Machine-learning estimates, not calculations

ML-estimated HSE06 gives a complex of Ca occupying one In site and a single Sn atom replacing Ga at nearest-neighbour separation in InGaZnO4 [P2/m] (an ordered alloy) a pair binding energy (Ca_In(0) + Sn_Ga(+1) → Ca_In–Sn_Ga(+1)) of 0.06 eV. ML-estimated HSE06 gives substitutional Hf on the Si sublattice beside substitutional Ca on the Si sublattice in alpha-quartz SiO2 [P3221] a binding energy (Fermi level at the conduction band's bottom) of 0 eV. estimated HSE06 predicts that the W_Ga-W_Ga complex in β-Ga2O3 [C2/m] has a binding energy when E_F lies at mid-gap of -0.86 eV. estimated HSE06 gives a Si_Zr substitution paired with an O atom at an interstitial site in HfZrO4 [Pc] (an ordered alloy) a neutral-state association energy of 0.89 eV.